formula & symmetry & functional & index of refraction along c at a wavelength of 589 nm \\
\hline
Tl2HfSeO6 & #107 & ML-r2SCAN shifted to the HSE06 gap with spin–orbit coupling & 2.3 \\
BiInO3 (bismuth indate) & #113 & ML-r2SCAN shifted to the HSE06 gap & 2.3 \\